# A fitted model's guesses for real and hypothetical materials (not calculations)

According to ML-r2SCAN with HSE06 band edges, the Au self-interstitial in Au2 Ca1 S2 (P-3m1, No. 164) (under the most favorable growth conditions for the defect) (remark: further charges may be stable) has a formation energy for E$_F$ in the middle of the band gap of 1.05 eV.
According to ML-HSE06 + spin-orbit coupling, Si0.9375Ge0.0625/Si0.28125Ge0.71875 on Si0.75Ge0.25(001) (remark: this method failed a lab check) has a conduction-band offset (second layer minus the first layer) of 0.37 eV.
At the ML-r2SCAN with HSE06 band edges level, substitutional Zr on the Gd site in pyrochlore gadolinium pyrogermanate (remark: further charges may be stable) shows a trap level E$_t$ − E$_v$ (+/0) of 4.45 eV.
At the ML-r2SCAN level, a-(ZrO$_2$)$_{0.61}$(PbO)$_{0.39}$ (remark: a learned potential made the glass) shows a static relative permittivity ε$_r$ of 23.1.
According to ML-r2SCAN, Ag1 Ho1 S1 Te1 (P3m1, No. 156) has a r2SCAN high-frequency relative permittivity of 7.66.
According to ML-r2SCAN, crystalline MoNb/HfO$_2$, with 7 O/nm² at the interface (remark: a learned potential made the glass; this method failed a lab check) has a metal gate effective work function of 4.30 eV.
At the ML-r2SCAN+rVV10 level, a-Ge$_{33}$Si$_{21}$Te$_{26}$Se$_{20}$ (at.%) (remark: a learned potential made the glass) shows a Young's modulus of 32.6 GPa.
According to ML-r2SCAN, a dilute Y impurity in palladium has an enthalpy of solution from the pure element of -3.40 eV.
According to an ML model of a dielectric-dependent hybrid + spin-orbit coupling, Ba0.5Pb0.5HfO3/Y0.5Bi0.5Al0.25Lu0.75O3 on GdScO3(001) (remark: this method failed a lab check) has a valence-band offset (first layer minus the second layer) of -0.66 eV.
At the ML-r2SCAN level, the Ti$_2$N/AlAs(001) interface shows an interface energy of 1.13 J/m2.
At the ML-r2SCAN with HSE06's shift level, a-Hf$_{0.51}$Al$_{0.3}$Nb$_{0.19}$O$_{1.641}$N$_{0.203}$ (remark: a learned potential made the glass; this method failed a lab check) shows an estimated optical gap E$_{opt}$ from Tauc extrapolation of 3.84 eV.
At the ML-r2SCAN level, Co26 Ir1 Pd1 (P-62m, No. 189) shows a G of 86 GPa.
According to ML-r2SCAN, crystalline AgMo on amorphous HfO2 with 2 O/nm² between them (remark: a learned potential made the glass; this method failed a lab check) has a metal gate effective work function of 4.25 eV.
At the ML-r2SCAN with HSE06's shift level, a-(La$_2$O$_3$)$_{0.653}$(TiO$_2$)$_{0.264}$(SrO)$_{0.083}$ (remark: a learned potential made the glass; this method failed a lab check) shows an estimated optical gap E$_{opt}$ from Tauc extrapolation of 4.68 eV.
According to an ML model of a dielectric-dependent hybrid + spin-orbit coupling, the interface of PbZr$_x$Hf$_{1-x}$O$_3$ (x = 0.25) with Ba$_x$Pb$_{1-x}$SnO$_3$ (x = 0.5) (substrate: LaGaO$_3$(001)) (remark: this method failed a lab check) has a valence-band offset (first layer minus the second layer) of 0.80 eV.
At the ML-r2SCAN with HSE06 band edges level, the TaAl$_3$/3C-SiC(110) interface (remark: this method failed a lab check) shows a Φ$_{Bn}$ of 0.64 eV.
At the ML model of a dielectric-dependent hybrid + spin-orbit coupling level, the interface of β-(In$_x$Ga$_{1-x}$)$_2$O$_3$ (x = 0.25) with β-(In$_x$Ga$_{1-x}$)$_2$O$_3$ (x = 0.125) (substrate: β-Al$_{0.25}$In$_{0.25}$Ga$_{1.5}$O$_3$(001)) (remark: this method failed a lab check) shows a valence-band offset (first layer minus the second layer) of 0.08 eV.
At the ML-r2SCAN+rVV10 level, CuAu(101) on BN(0001) (layered boron nitride structure) (remark: this method failed a lab check) shows an interface separation energy of 0.45 J/m2.
According to ML-r2SCAN, the Ca1 Ge1 Lu2 O6 (112) surface (P2$_1$/c, No. 14) has an ionization energy of 5.99 eV.
According to ML-r2SCAN+rVV10, P6222 NbSi2(0001) on Fm-3m NaF(100) (remark: this method failed a lab check) has a work of separation per unit area of 0.51 J/m2.
According to ML-r2SCAN+rVV10, B11 Mn1 O54 S12 (P1, No. 1) has a G of 31.3 GPa.
At the ML-r2SCAN level, Be3Hf on amorphous ZrO2 with 2 O/nm² between them (remark: a learned potential made the glass; this method failed a lab check) shows a metal gate effective work function of 3.66 eV.
According to ML-r2SCAN, amorphous Zr63Ta16Si17Ge4 oxide (remark: a learned potential made the glass) has a static relative permittivity ε$_r$ of 17.5.
According to ML-r2SCAN, the (010) surface of Co11Sb2Te4 (Amm2) has a work function Φ of 4.40 eV.